Machine-learning estimates, not calculations

We ran ML-HSE06 on the Ba-on-Hf substitution in the first coordination shell of a single Sr atom replacing Hf in monoclinic HfO2 and found that its binding energy of the complex formed via Ba_Hf(0) + Sr_Hf(0) → Ba_Hf–Sr_Hf(0) is 1.71 eV.
We ran surrogate HSE06 on interstitial Li with substitutional F on the O site as its nearest neighbour in β-Ga2O3 (space group C2/m) and found that its binding energy when E_F lies at the conduction band's bottom is -0.39 eV.
We ran estimated HSE06 on the In_Ga-Cu_i pair in wurtzite GaN (space group P63mc) and found that its association energy for In_Ga(0) + Cu_i(+2) → In_Ga–Cu_i(+2) is 0.04 eV.
When a complex of a single Ag atom replacing Si and Te on the Si sublattice at nearest-neighbour separation in silicon is calculated with ML-HSE06, the binding energy in the neutral charge state is 2.28 eV.
We ran estimated HSE06 on Sc substituting for Zr and one Li atom in an interstitial position side by side in baddeleyite (ZrO2) and found that its Fermi-level-dependent binding energy at the conduction band's bottom is 0.23 eV.
When the nearest-neighbour pair of substitutional Mg on the Si site and Sb at a site normally held by C in 4H-SiC is calculated with ML-HSE06, the defect-pair binding energy for Mg_Si(-1) + Sb_C(+1) → Mg_Si–Sb_C(0) is 1.66 eV.
When the nearest-neighbour pair of C at a site normally held by O and a vacancy on the In sublattice in bixbyite In2O3 is calculated with estimated HSE06, the energy released by the reaction C_O(+5) + v_In(0) → C_O–v_In(+5) is 5.61 eV.
We ran ML-HSE06 on one W atom in place of a host Ga atom in the first coordination shell of one Re atom in place of a host Ga atom in InGaZnO4 (space group P2/m) (an ordered alloy) and found that its neutral complex dissociation energy is 0.39 eV.
When C on Al's site next to Zn on Al's site in theta-Al2O3 is calculated with ML-predicted HSE06, the binding energy for E_F pinned at the conduction band's bottom is -0.42 eV.
When lithium on the aluminum site paired with manganese in place of one aluminum atom in wurtzite AlN is calculated with estimated HSE06, the binding energy with pair and constituents neutral is 1.6 eV.
We ran surrogate HSE06 on the P_O-P_Si complex in α-quartz SiO2 and found that its binding energy of the complex formed via P_O(-1) + P_Si(-1) → P_O–P_Si(-2) is 0.76 eV.
When an O interstitial next to a Zr interstitial in Hf0.5Zr0.5O2 in hafnia's polar orthorhombic form, with Hf and Zr in alternate (001) planes is calculated with estimated HSE06, the binding energy (attraction positive) for O_i(-2) + Zr_i(+4) → O_i–Zr_i(+2) is 2.09 eV.